Estimates from a network trained on simulations (not calculations)

[ML-r2SCAN meta-GGA] Mn12Rh17 [No. 217]: shear modulus = 74 GPa